Machine-learning estimates, not calculations

R-3m NaLuS2 (10-14) covered by Fd-3m Si (110) was studied in ML-estimated r2SCAN+rVV10, where its interfacial work of separation equals 0.81 J m⁻². P4mm PbTiO3 (100) covered by Pm-3m CoGa (110) was studied in ML-estimated r2SCAN+rVV10 (remark: this method failed a lab check: work of separation), where its interfacial work of separation equals 1.33 J m⁻². Within ML-estimated r2SCAN+rVV10, Fd-3m LaRu2(100) on Fd-3m La2Sn2O7(100) (remark: this method failed a lab check: work of separation) is found to have an interfacial work of separation of 4.03 J m⁻². P21/c Co2Al9 (101) covered by P63/mmc Ti3SiC2 (0001) was studied in ML-estimated r2SCAN+rVV10, where its interfacial work of separation equals 4.05 J m⁻². Within ML-estimated r2SCAN+rVV10, R-3c NdAlO3 (01-12) covered by P4/mmm FePd (101) (remark: this method failed a lab check: work of separation) is found to have an interfacial work of separation of 1.4 J m⁻². Within ML-estimated r2SCAN+rVV10, P-6c2 BaTiSi3O9 (0001) covered by R-3m CuGaO2 (11-20) is found to have an interfacial work of separation of 1.3 J m⁻². Im-3m K (100) covered by Pm-3m BaMoO3 (100) was studied in ML-estimated r2SCAN+rVV10, where its interfacial work of separation equals 0.83 J m⁻². Within ML-estimated r2SCAN+rVV10, Im-3m Fe (110) covered by P63/mmc La (0001) is found to have an interfacial work of separation of 3.07 J m⁻². Pnma GeSe (100) covered by I4/m Ti5Te4 (110) was studied in ML-estimated r2SCAN+rVV10 (remark: this method failed a lab check: work of separation), where its interfacial work of separation equals 0.53 J m⁻². Pnma BiF3 (010) covered by Fm-3m NaI (100) was studied in ML-estimated r2SCAN+rVV10, where its interfacial work of separation equals 0.35 J m⁻². Within ML-estimated r2SCAN+rVV10, P-421c Pd4Se (001) covered by Cmcm Y3Ge4 (001) is found to have an interfacial work of separation of 3.77 J m⁻². Sr(111) on Ta-ended TaN(10−11) (tungsten carbide structure) was studied in ML-estimated r2SCAN+rVV10 (remark: this method has passed no lab check, and failed one on pairs that react), where its interfacial work of separation equals 1.98 J m⁻². the NiAl (110)–ZnAl2O4 (001) interface was studied in ML-estimated r2SCAN+rVV10 (remark: this method failed a lab check: a work of adhesion's change between two substrates), where its interfacial work of separation equals 1.15 J m⁻². the Re (0001)–ThO2 (111) interface was studied in ML-estimated r2SCAN+rVV10 (remark: this method failed a lab check: a work of adhesion's change between two substrates), where its interfacial work of separation equals 1.23 J m⁻². Within ML-estimated r2SCAN+rVV10, Pmn21 Cu2ZnSiS4 (010) covered by Pmn21 Cu2MgSiS4 (010) is found to have an interfacial work of separation of 0.85 J m⁻². Within ML-estimated r2SCAN+rVV10, Fm-3m NiSi2 (111) covered by P63/mmc Cr2AlC (0001) is found to have an interfacial work of separation of 4.17 J m⁻². Pnma Pt2Ge3 (100) covered by Fm-3m PrH2 (110) was studied in ML-estimated r2SCAN+rVV10, where its interfacial work of separation equals 2.15 J m⁻². P21/m ZrS3 (001) covered by Pna21 CdP2 (010) was studied in ML-estimated r2SCAN+rVV10, where its interfacial work of separation equals 0.34 J m⁻². R3m MoS2 (0001) covered by Cmcm YSi (001) was studied in ML-estimated r2SCAN+rVV10 (remark: this method failed a lab check: work of separation), where its interfacial work of separation equals 0.9 J m⁻². Within ML-estimated r2SCAN+rVV10, I41/amd HfSiO4 (100) covered by P63/mmc Ti2GaN (10-10) (remark: this method failed a lab check: work of separation) is found to have an interfacial work of separation of 0.79 J m⁻². the Ba (110)–V-terminated SrVO3 (001) interface was studied in ML-estimated r2SCAN+rVV10 (remark: this method has passed no lab check, and failed one on pairs that react), where its interfacial work of separation equals 2.14 J m⁻². Fm-3m HfN (100) covered by Im-3m Na (100) was studied in ML-estimated r2SCAN+rVV10, where its interfacial work of separation equals 0.59 J m⁻². Pna21 ZnCl2 (100) covered by Fm-3m MgO (100) was studied in ML-estimated r2SCAN+rVV10, where its interfacial work of separation equals 0.64 J m⁻². Fm-3m Co2MnGe(111) on P63/mmc ScAl3C3(0001) was studied in ML-estimated r2SCAN+rVV10 (remark: this method failed a lab check: work of separation), where its interfacial work of separation equals 3.49 J m⁻².